Surrogate-model predictions

With surrogate r2SCAN+rVV10, we obtain for Pa(110) on a Hf5Ge3(0001) substrate a work of separation of 3.31 J/m².
Calculations on CuAu3(100) on a tetragonal HfO2(100) substrate with surrogate r2SCAN+rVV10 (remark: this method failed a lab check: work of separation) yield a work of separation of 1.11 J/m².
Calculations on NaHF2(11-20) on an AgInSe2(101) substrate with surrogate r2SCAN+rVV10 yield a work of separation of 0.51 J/m².
Calculations on Fm-3m Cu(111) on Pnma Mg2SiO4(100) with surrogate r2SCAN+rVV10 (remark: this method failed a lab check: work of separation) yield a work of separation of 0.88 J/m².